Provenance: each value below was estimated by a machine-learned model emulating the named method, and none was calculated or measured. Some random noise has been added.

We report the ML-HSE06 incremental interstitial binding energy for the C_i defect added to a vacant site bordered by four Ge in substitutional positions in silicon (remark: all defects neutral) as 5.21 eV.
In this work, the neutral-pair binding energy for the first-neighbour pair formed by the Ti interstitial and Fe occupying one In site in zinc-blende InP at the ML-HSE06 level is 1.7 eV.
Within the ML-r2SCAN approximation, the segregation energy (energy change on moving the dopant from inside the semiconductor to its most stable interface site) for Sc (hcp) on SiGe(001) with one Ag atom in an interstitial position at the interface (remark: an idealized interface) takes the value -1.82 eV.
The value we adopt for the ML-HSE06 neutral binding energy (referenced to the two isolated neutral defects, positive if pairing is favoured) of one Sr atom in place of a host Ge atom and Cl on the Ge sublattice on neighbouring sites in germanium is about 3.50 eV.
ML-HSE06 binding energy for TiO2 (I41/amd) with a single F atom replacing O sitting right next to an interstitial Mn atom (remark: all defects neutral): -0.5 eV.
At the ML-r2SCAN level, the interface segregation energy (lowest-energy interface site minus semiconductor bulk site) for an interface between Pt and Ge(001) containing the Zr_i defect (remark: an idealized interface) is about -3.4 eV.
Entry for the Cu interstitial at the Ge(110) face beneath a layer of YSi (remark: an idealized interface): ML-r2SCAN segregation energy (energy change on moving the dopant from inside the semiconductor to its most stable interface site) = -1.95 eV.
Within the ML-HSE06 approximation, the neutral binding energy (referenced to the two isolated neutral defects, positive if pairing is favoured) for Au occupying one Si site and the Li_Si substitutional defect side by side in SiGe, ordered as zinc blende (the real alloy is random) takes the value about 0.65 eV.
What does ML-HSE06 give for the pair binding energy of the 1NN complex of one Y atom in place of a host W atom with a single O interstitial in WS2 (P63/mmc) (remark: all defects neutral)? about 0.7 eV.
If ML-r2SCAN is used for one Zr atom in an interstitial position located at the Ge(110)/LaCu2 boundary (remark: an idealized interface), the resulting interfacial segregation energy (energy at the preferred interface site, taking the semiconductor interior as zero) is -2.1 eV.
Here the binding energy (energy released when two neutral defects form a neutral pair) for a complex of a single Pt atom replacing Si and interstitial F at nearest-neighbour separation in SiGe (F-43m) is given by ML-HSE06 as 0.62 eV.
The short answer is that the ML-r2SCAN dopant segregation energy for one S atom in an interstitial position at an interface site in the ZrGe/SiGe(110) stack (remark: an idealized interface) is -3.2 eV.
Question: For the first-neighbour pair formed by B at an interstitial site and the Ru_i defect in CeO2 (remark: all defects neutral), what is the pairwise binding energy in ML-HSE06? Answer: 0.4 eV.
For a single Ni interstitial added to the dopant-decorated vacancy BiV in Si (Fd-3m), ML-HSE06 gives the incremental binding energy (separate cluster and interstitial minus the combined complex, all neutral) as 2.6 eV.
According to ML-HSE06, the pair stabilization energy (energy saved by combining two neutral defects into a neutral complex) for the Cu interstitial and the W_i defect on neighbouring sites in germanium equals 0.7 eV.
The ML-r2SCAN+rVV10 value of the relaxed work of separation (cost per unit area of detaching the film, with the impurity on the more favourable face) for an overlayer of Cr(110) on C-ended tungsten carbide-type WC(0001) with Ti at 0.58 monolayer coverage at the buried interface (remark: this method has passed no lab check, and failed one on pairs that react) is 3.7 J/m².
